Estimated by a model fitted to DFT

Crystal  Theory  Remark  Result
calcium fluoride (111)–copper (111) interface  ML-predicted r²SCAN+rVV10  this method failed a lab check: a work of adhesion's change between two substrates  interface separation energy 0.45 J m⁻²
P-3m1 SiTe2(10-10) on Pm-3n V3Ge(111)  ML-predicted r²SCAN+rVV10  -  work of separation per unit area 3.09 J m⁻²
monoclinic Cu₆Sn₅ (001) covered by hexagonal tungsten mononitride (0001)  ML-predicted r²SCAN+rVV10  -  work of separation per unit area 3.75 J m⁻²
tetragonal dihafnium silicide (211) covered by hexagonal Mo₂GaC (101̄2)  ML-predicted r²SCAN+rVV10  -  work of separation per unit area 3.71 J m⁻²
tetragonal Ba₂ZnN₂ (001) covered by face-centered cubic rhodium (111)  ML-predicted r²SCAN+rVV10  this method failed a lab check: work of separation  work of separation per unit area 1.39 J m⁻²
tetragonal PdHg (110) covered by cubic LaRu₂ (110)  ML-predicted r²SCAN+rVV10  -  work of separation per unit area 2.56 J m⁻²
hexagonal tungsten diboride (0001) covered by tetragonal Hf₃Te₂ (001)  ML-predicted r²SCAN+rVV10  -  work of separation per unit area 1.78 J m⁻²
P-6m2 NbN(10-10) on Pmc21 ScAlN2(110) [wurtzite (10-10)]  ML-predicted r²SCAN+rVV10  this method failed a lab check: work of separation  work of separation per unit area 1.55 J m⁻²